Task: estimate the ML-r²SCAN+rVV10 result for a neutral S vacancy in Cu4S5 (I-42m) (S-rich).
Answer: defect formation energy 0.72 eV